Estimated by a model fitted to DFT

| Formula | Symmetry | System | Functional | Result |
|---|---|---|---|---|
| β-Si3N4 | - | Se_{N}–Na_{Si} pair | estimated HSE06 hybrid DFT | complex binding energy (energy cost of separating the pair) for (Na_{Si}-Se_{N})^{0} formed from Na_{Si}^{-} + Se_{N}^{+} 2.15 eV |
| anatase TiO2 | I41/amd | I on O's site next to interstitial Cu | ML-HSE06 hybrid DFT | complex binding energy (energy cost of separating the pair) for neutral pair from neutral constituents 0.04 eV |
| Cu2O | Pn-3m | Ta_{Cu}–Sr_{Cu} pair | surrogate HSE06 hybrid DFT | complex binding energy (energy cost of separating the pair) for (Sr_{Cu}-Ta_{Cu})^{0} formed from Sr_{Cu}^{+} + Ta_{Cu}^{0} + e⁻ 0.65 eV |
| zincblende InP | F-43m | Sn_{In}–C_{In} pair | ML-estimated HSE06 hybrid DFT | complex binding energy (energy cost of separating the pair) for (C_{In}-Sn_{In})^{0} formed from C_{In}^{-} + Sn_{In}^{+} 0.47 eV |
| monoclinic Ga2O3 | - | Li_{Ga}–B_{Ga} pair | surrogate HSE06 hybrid DFT | complex binding energy (energy cost of separating the pair) for neutral pair from neutral constituents 0.6 eV |
| 2H-WSe2 | P63/mmc | Ge on W's site next to a vacancy of Se | ML-HSE06 hybrid DFT | complex binding energy (energy cost of separating the pair) for (Ge_{W}-V_{Se})^{2-} formed from Ge_{W}^{2-} + V_{Se}^{0} 0.43 eV |
| BAs | F-43m | La migration by the vacancy mechanism, zinc-blende, on B's site, paired with a vacancy of B, charge +3 | ML-r2SCAN meta-GGA | migration barrier 3.91 eV |
| 4H-SiC | P6_3mc | Zn_{C}–O_{C} pair | estimated HSE06 hybrid DFT | complex binding energy (energy cost of separating the pair) for (O_{C}-Zn_{C})^{2+} formed from O_{C}^{2+} + Zn_{C}^{0} 1.02 eV |
| rutile GeO2 | P42/mnm | Be on Ge's site next to Ga on Ge's site | ML-estimated HSE06 hybrid DFT | complex binding energy (energy cost of separating the pair) for (Be_{Ge}-Ga_{Ge})^{2-} formed from Be_{Ge}^{-} + Ga_{Ge}^{-} -0.16 eV |
| C-type Y2O3 | - | Nb_{Y}–Al_{Y} pair | ML-estimated HSE06 hybrid DFT | complex binding energy (energy cost of separating the pair) for (Al_{Y}-Nb_{Y})^{0} formed from Al_{Y}^{0} + Nb_{Y}^{0} 0.3 eV |
| wurtzite BeO | P6_3mc | Li_{Be}–Fe_{Be} pair | surrogate HSE06 hybrid DFT | complex binding energy (energy cost of separating the pair) for E_F at the VBM 0.4 eV |
| α-Al2O3 | - | H_{i}–Fe_{i} pair | surrogate HSE06 hybrid DFT | complex binding energy (energy cost of separating the pair) for E_F at midgap 0.16 eV |